Task: estimate the ML-r²SCAN+U result for ZnOBr (space group #4).
Answer: isochoric specific heat at 298 K 0.406 J/(g K)

Task: estimate the ML-r²SCAN+rVV10 result for MgTe(112̄0) on MgS(100).
Answer: interface dipole 1.07 eV

Q: What does ML-DFT (r2SCAN) give for Sc₆TeO₁₂ (space group #148) (calculated at 300 K)?
A: The isochoric heat capacity is 2.70 MJ/(m³ K).

Task: estimate the ML-DFT (r2SCAN) result for NaMo3O8 (space group C2/m).
Answer: lead of parallel spins over the best other order -7 meV per magnetic atom